Surrogate-model predictions

4H-SiC (P63mc), C on Si's site next to Sn on Si's site by surrogate HSE06 -> pairing energy (energy cost of separating the pair) for neutral defects 0.19 eV